Machine-learning estimates, not calculations

With ML-predicted r²SCAN+rVV10, we obtain for orthorhombic Mo2C(101) deposited on spinel ZnAl2S4(111) (remark: this method failed a lab check: work of separation) a work of separation (WoS) of 2.56 J/m². Calculations on fcc Pt(110) deposited on tetragonal ZnGeP2(101) with ML-predicted r²SCAN+rVV10 (remark: this method failed a lab check: work of separation) yield a work of separation (WoS) of 3.42 J/m². Calculations on rutile IrO2(100) deposited on cubic ZnSe2(110) with ML-predicted r²SCAN+rVV10 (remark: this method failed a lab check: work of separation) yield a work of separation (WoS) of 1.59 J/m². Calculations on cubic CoSi(110) deposited on rhombohedral KSmS2(10-14) with ML-predicted r²SCAN+rVV10 (remark: this method failed a lab check: work of separation) yield a work of separation (WoS) of 0.81 J/m². Calculations on trigonal CuScS2(11-20) deposited on sodalite-type Ca4Al6O13(100) with ML-predicted r²SCAN+rVV10 yield a work of separation (WoS) of 1.04 J/m². Calculations on monoclinic Pd5B2(100) deposited on γ′-Cu3Al(100) with ML-predicted r²SCAN+rVV10 yield a work of separation (WoS) of 3.18 J/m². Calculations on Mn5Si3-type Y5Si3(0001) deposited on rhombohedral Sb(0001) with ML-predicted r²SCAN+rVV10 yield a work of separation (WoS) of 1.64 J/m². Calculations on C49 ZrSi2(001) deposited on β-In2S3(001) with ML-predicted r²SCAN+rVV10 (remark: this method failed a lab check: work of separation) yield a work of separation (WoS) of 0.91 J/m². With ML-predicted r²SCAN+rVV10, we obtain for I4/mmm TiGa3(112) on P63mc GaN(10-10) (remark: this method failed a lab check: work of separation) a work of separation (WoS) of 2.26 J/m². With ML-predicted r²SCAN+rVV10, we obtain for δ-Ni2Si(101) deposited on rhombohedral RbSmS2(0001) (remark: this method failed a lab check: work of separation) a work of separation (WoS) of 0.45 J/m². With ML-predicted r²SCAN+rVV10, we obtain for Fm-3m DyH2(110) on Fm-3m Ca(111) a work of separation (WoS) of 1.04 J/m². Calculations on orthorhombic NiSi(001) deposited on tetragonal Zr2Si(211) with ML-predicted r²SCAN+rVV10 yield a work of separation (WoS) of 3.44 J/m². With ML-predicted r²SCAN+rVV10, we obtain for pyrochlore Bi2Ir2O7(111) deposited on cubic MgAu(111) a work of separation (WoS) of 2.45 J/m². Calculations on cubic NaBr(110) deposited on cubic GaAs(100) with ML-predicted r²SCAN+rVV10 yield a work of separation (WoS) of 0.42 J/m². Calculations on the Hf(0001)/CuAl2-type W2B(101) interface with ML-predicted r²SCAN+rVV10 (remark: this method has passed no lab check, and failed one on pairs that react) yield an interfacial cleavage energy of 5.28 J/m². With ML-predicted r²SCAN+rVV10, we obtain for hexagonal BaAg5(11-21) deposited on tetragonal Nb5Si3(101) a work of separation (WoS) of 2.55 J/m².